Estimated by a model fitted to DFT

| Compound | Space group | Case | Method | Remark | Result |
|---|---|---|---|---|---|
| wurtzite GaN | - | beryllium on the gallium site paired with sodium at a gallium site | ML-predicted HSE06 | shallow levels aren't counted | E_C − ε(-1/-2) 2.06 eV |
| monoclinic ZrO2 | P21/c | aluminum substituting for zirconium paired with barium at a zirconium site | ML-predicted HSE06 | - | binding energy with pair and constituents neutral 1.89 eV |
| θ-Al2O3 | - | complex of substitutional tin on the aluminum sublattice and a strontium atom occupying an aluminum site | ML-HSE06 | - | complex binding energy, Sn_Al(-1) + Sr_Al(-1) → Sn_Al–Sr_Al(-2) -0.15 eV |
| SiC | F-43m | H_C bound to a nearest-neighbour C vacancy with charge +1, 3C | ML-predicted r2SCAN | - | diffusion barrier 2.74 eV |
| monoclinic HfO2 | - | Lu on Hf's site next to Mn on Hf's site | ML-HSE06 | shallow levels aren't counted | transition level above valence band (-2/-3) 3.13 eV |
| quartz (SiO2) | P3221 | one Zn atom in place of a host Si atom and the Ge_Si substitutional defect side by side | ML-estimated HSE06 | - | binding energy (positive if they attract) (Fermi level at the conduction band's bottom) -0.52 eV |
| crystalline InGaZnO4, with Ga and Zn ordered in rows | - | substitutional Zr on the Ga site immediately neighbouring Sc on the Ga sublattice | surrogate HSE06 | - | binding energy for all-neutral constituents 0.14 eV |
| silicon | - | I on the Si sublattice as a nearest neighbour of a single Si interstitial | surrogate HSE06 | - | defect-pair binding energy for I_Si(+1) + Si_i(0) → I_Si–Si_i(+1) 2.53 eV |
| rutile SnO2 | - | nearest-neighbor pair of a H interstitial and substitutional B on the Sn sublattice | ML-estimated HSE06 | - | binding energy (positive if they attract) (B_Sn(0) + H_i(+1) → B_Sn–H_i(+1)) 0.92 eV |